Properties predicted by machine learning (not first-principles results).

[ML-r²SCAN] GdNiBi2 (space group P4/nmm), (001) surface: surface energy = 0.60 J/m2
[ML-r²SCAN] Nb (space group Im-3m), dilute Sr solute: heat of solution from its element = 3.37 eV
[ML-r²SCAN] Ba2RhF7 (001) surface (space group No. 14), from the bulk band edges: ionization potential = 5.47 eV
[ML-r²SCAN] Gd3OsO7 (space group No. 38): static dielectric constant = 25.9
[ML-HSE06] amorphous gallium-arsenic-sulfur (11 at.% Ga, 11 at.% As and 78 at.% S) (remark: a learned potential made the glass): estimated gap without tail states = 2.43 eV
[an ML model of the study of adsorption in HSE06+D4 (starting from r2SCAN's structures)] Ca3NiO4 (100) surface (space group No. 139): adsorption energy of H2O by HSE06+D4 = -0.71 eV
[ML-r2SCAN with HSE06 band edges] La2Hf2O7 (space group Fd-3m), Cl on O's site, in the growth that favours it most (remark: further charges may be stable): formation energy with Fermi level in mid gap = 0.69 eV
[ML-r²SCAN] amorphous SiO2/HfO2 with a mixed-oxide dipole layer (75% Ga, 25% Ge) (remark: a learned potential made the glass; this method failed a lab check; the HfO2 is largely crystalline): threshold shift = 0.111 V
[ML-r²SCAN] amorphous Ga32.5Al5.6Sn1.6O60.3 (remark: a learned potential made the glass): static dielectric constant = 11.0
[ML-r2SCAN+U] Sc2S2O (space group Pbcn): bulk modulus = 102 GPa
[ML-r²SCAN] K2Ba2Te2O9 (space group No. 194): formation energy = -1.96 eV/atom
[ML-r²SCAN] V (space group P63/mmc), dilute Al solute: heat of solution from its element = -0.80 eV
[ML-r2SCAN+rVV10] P63mc ZnO(0001)A on C2/m Ni3Sn4(001) (remark: this method failed a lab check): work of separation = 1.93 J/m²
[ML-HSE06] Tl2SrCdCl6 (space group R-3): estimated band gap = 4.96 eV
[ML-r²SCAN] Mg3Cu2Se3O13 (space group No. 60): hole mass = 14.9 m_e
[ML-r²SCAN] Ca2Pt4ZnSi3 (space group P-4m2): plasma energy in r2SCAN = 4.73 eV